Machine-learning estimates, not calculations

We ran ML-estimated r2SCAN+rVV10 on the hexagonal GaS(0001)/trigonal SrMg2Sb2(0001) interface and found that its work of separation is 0.3 J/m^2.
When the cubic ZrB12(100)/hexagonal ZrTe(10-10) interface is calculated with ML-estimated r2SCAN+rVV10, the work of separation is 0.8 J/m^2.